Estimates for ideal, clean interfaces

formula, functional, remark, work of separation [J/m²]
BaNb₇O₉(001)/HfSiO₄(110), estimated r2SCAN+rVV10, this method failed a lab check: work of separation, 0.93
Cu(001)/WSi₂(001) interface, estimated r2SCAN+rVV10, "this method has passed no lab check, and failed one on pairs that react", 3.38
F-43m AlP(100) on I-42m Cu2ZnGeS4(001), estimated r2SCAN+rVV10, -, 2.17
Pm-3m YAg(110) on Fddd Sc2S3(001), estimated r2SCAN+rVV10, this method failed a lab check: work of separation, 1.89